Machine-learning estimates, not calculations

We ran ML-r²SCAN+rVV10 on cubic barium zirconate (110) grown on tetragonal Cu2ZnSiTe4(110) and found that its work of separation is 0.8 J/m².
When cubic scandium antimonide (100) grown on cubic magnesium selenide (100) is calculated with ML-r²SCAN+rVV10 (remark: this method failed a lab check: work of separation), the work of separation is 0.4 J/m².
When Im-3m Mo(110) on P63mc ZnS(0001)A is calculated with ML-r²SCAN+rVV10 (remark: this method failed a lab check: work of separation), the work of separation is 1.9 J/m².
When C15 PrMg2(110) grown on cubic cadmium sulfide (110) is calculated with ML-r²SCAN+rVV10 (remark: this method failed a lab check: work of separation), the work of separation is 2 J/m².
When γ-Sr2GeSe4(010) grown on cubic cesium hexachloroplatinate (110) is calculated with ML-r²SCAN+rVV10, the work of separation is 0.4 J/m².
We ran ML-r²SCAN+rVV10 on hexagonal holmium(10-10) grown on orthorhombic Pt2Ge3(001) and found that its work of separation is 3.6 J/m².
We ran ML-r²SCAN+rVV10 on Im-3m Ta(110) on I4/mcm CoSn2(110) and found that its work of separation is 3.3 J/m².
We ran ML-r²SCAN+rVV10 on Pmc21 AlInN2(010) [wurtzite (10-10)] on R-3m NiBr2(0001) and found that its work of separation is 0.4 J/m².
When Ir(001) on Mo2N(100) (anti-anatase structure) is calculated with ML-r²SCAN+rVV10 (remark: this method has passed no lab check, and failed one on pairs that react), the work of separation is 4.8 J/m².
When PbFCl-type lanthanum fluorosulfide (001) grown on zinc-blende zinc telluride (100) is calculated with ML-r²SCAN+rVV10, the work of separation is 0.3 J/m².
We ran ML-r²SCAN+rVV10 on cubic MgPd(111) grown on α2-Ti3Al(0001) and found that its work of separation is 3.4 J/m².
We ran ML-r²SCAN+rVV10 on bcc chromium(111) grown on tetragonal ditantalum boride (101) and found that its work of separation is 4.7 J/m².